Learned estimates of DFT results for possibly hypothetical materials (not simulated directly).

When AgHgSi₃P₅ (space group C2) is calculated with ML-r²SCAN, the r2SCAN-calculated ε_inf is 12.3.

When amorphous Te68Ni32 oxide is calculated with ML-r2SCAN with HSE06's shift (remark: a learned potential made the glass; this method failed a lab check), the predicted Tauc band gap is 3.61 eV.

When a Si-on-Te antisite (Si_{Te}) in Mg₂SiTe₄ (space group Pnma) is calculated with ML-r2SCAN with HSE06 band edges (remark: further charges may be stable), the (+/0) donor level above the valence band is 0.65 eV.

When MgAg6F8 (space group R-3) is calculated with ML-r²SCAN, the effective mass of holes is 15.2 m_0.

When the (201) facet of Pd₅ZnSe (space group P4/mmm) is calculated with ML-r²SCAN, the surface energy γ is 1.16 J/m2.

When Zr₁₂InN₈ (space group P6₃/mmc) is calculated with ML-HSE, the predicted E_gap is 0.00 eV.

We ran ML-r²SCAN on dilute-limit Pt incorporation in Cd (space group P6₃/mmc) and found that its dissolution energy from the elemental solute is -0.30 eV.

When yttrium orthovanadate (100) deposited on strontium sulfide (100) is calculated with ML-r2SCAN+rVV10 with HSE06 band edges, the valence band lineup (film measured from the substrate) is -2.87 eV.

When the (100) surface of PtAsS (space group P213) is calculated with ML-RPBE, the ΔE_H (RPBE) is -0.19 eV.

When amorphous silicon yttrium strontium oxide (Y/(Si+Y+Sr) = 0.34, Sr/(Si+Y+Sr) = 0.13) is calculated with ML-HSE (remark: a learned potential made the glass), the predicted bandgap with tail states is 5.63 eV.

We ran ML-r²SCAN on the (110) surface of LaO(O2) (space group P-4m2) and found that its ionization energy is 4.76 eV.

When MgPdZn (space group P63/mmc) is calculated with ML-r²SCAN, the E_form is -0.52 eV per atom.

We ran ML-r²SCAN on amorphous NbZrON (23 at.% Nb, 9.4 at.% Zr, 50.8 at.% O and 16.9 at.% N) (remark: a learned potential made the glass) and found that its static dielectric constant ε_0 is 28.5.

When the (101) facet of CePt₂Sn₂ (space group P4/nmm) is calculated with ML-r²SCAN, the r²SCAN adsorption energy of O is -1.76 eV.

We ran an ML model of the study of adsorption in HSE06 (starting from r2SCAN's structures) on the (110) facet of Heusler Ru₂NbAl and found that its DFT-HSE06 adsorption energy of atomic sulfur is -2.65 eV.

We ran ML-r2SCAN+rVV10 on Rb₃AgPu₂S₆ (space group P4₁) and found that its effective mass of holes is 2.93 m_0.

When amorphous Si76Zr16Zn8 oxide is calculated with ML-r²SCAN (remark: a learned potential made the glass), the static dielectric constant ε_0 is 5.68.

When Ni₇Pt₆Cu₁₉ (space group P4/mmm) is calculated with ML-r²SCAN, the G is 66 GPa.

When La₈Ag₅As₅P₅Au₅ (space group P4mm) is calculated with ML-r²SCAN, the ħω_p is 2.25 eV.

When the (102) surface of TlZn2InTe4 (space group I-42m) is calculated with ML-r²SCAN, the ionization energy is 5.30 eV.

When a neutral Ag vacancy (Vac_{Ag}) in Li₂V₅Ag₃S₁₀O₃₅ (space group P1̄) (Ag-rich) is calculated with ML-r2SCAN+rVV10, the defect formation enthalpy ΔH_f is 0.50 eV.

We ran ML-r2SCANh on Ba₃Y₂O₆ (space group I4/mmm) and found that its static dielectric constant ε_0 is 28.5.

When the (110) facet of CdZnAlAsSe₂ (space group P2) is calculated with an ML model of the study of adsorption in HSE06+D4 (starting from r2SCAN+rVV10's structures), the E_ads of CO (HSE06+D4) is -0.55 eV.

When an interstitial H atom (Hᵢ) in La₃ScBe₂Se₂O₆ (space group P1̄) is calculated with an ML model of the study of a defect (r2SCAN, against HSE06's band edges) (remark: further charges may be stable), the defect formation energy at mid-gap under the most favorable growth conditions is 1.44 eV.